# Machine-learning estimates (not first-principles results)

[ML-HSE] MnAlCr8GeO16 in C2/m: electronic permittivity = 4.69
[ML-HSE] GaInO3 in P6_3cm: electronic permittivity = 3.92
[ML-HSE] Ba2InO3Br in P4/nmm: electronic permittivity = 3.78
[ML-PBEsol+U] Lu3Cu8O16 in P-4: electronic permittivity = 12.0
[ML-r²SCAN] monoclinic Bi2Te2O5(TeO3)2: electronic permittivity = 4.91
[ML-HSE] MgFeF6 in P-1: electronic permittivity = 2.55
[ML-r²SCAN] ordered Ba0.75Ca2.25Lu2WO9 in P2_1: electronic permittivity = 4.16
[ML-r²SCAN] Si24Se47S in P1: electronic permittivity by r2SCAN = 4.93
[ML-r²SCAN] Y2TeSe2 in Fddd: electronic permittivity by r2SCAN = 6.91
[ML-HSE] BaAl2Se2S2 in Cccm: electronic permittivity = 4.35
[ML-r²SCAN] C2AsBi in I-42d: electronic permittivity = 12.8
[ML-r2SCAN and r2SCAN+rVV10] BiScSe3 in Pnma: electronic permittivity = 10.3
[ML-r2SCAN0] FrTlCaO3 in Cmcm: electronic permittivity = 3.65
[ML-HSE] phosphorus pentaselenide in C222_1: electronic permittivity = 5.43
[ML-r²SCAN] Li5SrO5 in Pc: electronic permittivity = 3.06
[ML-r²SCAN] VOCl3 in Pnma: electronic permittivity by r2SCAN = 3.27
[ML-r²SCAN] Na4Ta3NbO12 in P-1: electronic permittivity = 4.49
[ML-HSE] MnPO4·Ag2O in C2/c: electronic permittivity = 4.24
[ML-r²SCAN] NaLi3Ta4O12 in P-1: electronic permittivity by r2SCAN = 4.20
[ML-HSE] Sr2Nb2O7 in Cmc21: electronic permittivity = 4.12
[ML-r²SCAN] ordered In0.25Ga0.25Al0.5Sb in P-42m: electronic permittivity by r2SCAN = 12.5
[ML-r²SCAN] Bi7InSb8O32 in C2: electronic permittivity = 4.87
[ML-r²SCAN] AgOs(PO4)2 in C2/m: electronic permittivity = 4.84
[ML-HSE] Cs2SiP2 in Ibam: electronic permittivity = 5.06